Estimates, from a fitted model

Table. ML-estimated bulk modulus [GPa].
CsAgS: 17.4
La2Nb3N7 (P-421m, No. 113): 179
MgO6: 23.6
Nb0.46V0.54: 164
Sr12SnSe9S4: 48.5
Sr0.3Mn0.7In2O4: 160
NaLa6LuCr4O17: 160
GaN0.97O0.03: 201
SbPb2O2F5: 51
SrLi6Ga2H14: 29.2
N2Br3: 9.3
Tb2Ga4Hg2Se8S3: 44.6
Rb(HgS)2: 23.4
Os3P: 335
Ca1.09Sm0.91CoO4: 142
IrSe: 159
Ca3YSi: 32.7
Mn2As0.98P0.02 (P4/nmm, No. 129): 82
Im-3m Ti0.77V0.23: 104
Ti0.69Zr0.31O2: 173
In0.99Si0.01: 41.0
La3Ge2: 54
YbSb12Ru4: 100
BaCO2 (I4/mcm, No. 140): 55